InHf3N5 (P63/mmc)
functional: ML-r²SCAN
predicted energy gap: 0.79 eV

tetragonal Sr$_{4}$As$_{2}$O(101) covered by body-centered cubic Li(100)
functional: ML-r2SCAN+rVV10
remark: this method failed a lab check
ideal work of separation (W$_{sep}$): 0.81 J/m2

SrMgGe (P4/nmm, tetragonal), Sr and Mg on each other's sites, charge: 0
functional: ML-r²SCAN
site-exchange energy for two neighboring atoms: 2.53 eV

non-crystalline S$_{33}$As$_{31}$Se$_{16}$Sb$_{10}$Si$_{10}$
functional: an ML model of a learned potential
mass density (ρ): 3.47 g/cc

bilayer TaTcTe4
functional: ML-r2SCAN+rVV10
remark: this method failed a lab check
work of adhesion (W$_{ad}$): 0.346 J/m2

AuPd on amorphous ZrO2 with 4.5 O/nm² between them
functional: ML-r²SCAN
remark: a learned potential made the glass; this method failed a lab check
WF_eff: 6.02 eV

orthorhombic LuOsH5 (Cmcm, no. 63), (001) surface plane
functional: ML-r2SCAN+rVV10
surface energy per unit area: 1.14 J/m2

(001) Be$_{6}$SiO$_{8}$ surface (P$\bar{4}$2m, tetragonal)
functional: ML-r²SCAN
surface energy per unit area: 1.60 J/m2